Values estimated by a neural network for materials that may not exist (not calculations).

## a-HfO₂ covered by Tl₃Hf
ML-r2SCAN results
remark: a learned potential made the glass
work of adhesion Wad for rigid separation: 1.19 J m⁻²

## K₄CdSbP [R3m]
ML-DD-r2SCANH with spin-orbit coupling results
estimated VBM–CBM gap: 1.78 eV

## junction between β-AlGa₀.₇₅In₀.₂₅O₃ and β-Al₀.₅In₀.₂₅Ga₁.₂₅O₃, (−201) orientation, at the in-plane lattice constant of β-Al₀.₂₅Ga₁.₇₅O₃
an ML model of a dielectric-dependent hybrid with spin–orbit coupling results
remark: this method failed a lab check
hole barrier from β-AlIn₀.₂₅Ga₀.₇₅O₃ into β-Al₀.₅In₀.₂₅Ga₁.₂₅O₃: -0.21 eV

## TiPt₃ [Pmmn], (021) surface plane
ML-RPBE results
RPBE adsorption energy of O: -0.27 eV

## SnP2Se6 [R3]
ML-HSE06 results
optical permittivity ε_opt: 7.59

## CaS (100) on a Cs₂O (0001) substrate
ML-r2SCAN+rVV10 results
remark: this method failed a lab check
work of interfacial separation: 0.19 J m⁻²

## CuHg2 [P4/mmm]
ML-r2SCAN results
formation enthalpy: 0.12 eV per atom

## ScIn₃ on GaSb (100)
ML-r2SCAN results
interface energy: 0.34 J m⁻²

## Cd6InGa2Ag3S12 [P-1]
ML-r2SCAN+rVV10 results
CBM effective mass: 0.190 m₀

## Ag₂BeSiTe₄ [I-4]
ML-r2SCANh results
optical permittivity ε_opt: 8.2

## junction between Ge₀.₅₃₁₂₅Si₀.₄₆₈₇₅ and Ga₀.₈₁₂₅In₀.₁₈₇₅As, (001) orientation, at the in-plane lattice constant of GaAs
ML-HSE06 with spin–orbit coupling results
remark: this method failed a lab check
electron barrier from Si₀.₄₆₈₇₅Ge₀.₅₃₁₂₅ into In₀.₁₈₇₅Ga₀.₈₁₂₅As: 0.01 eV

## In₆Pt₇Al₁₆ [Fm-3m]
ML-r2SCAN results
plasma energy: 3.36 eV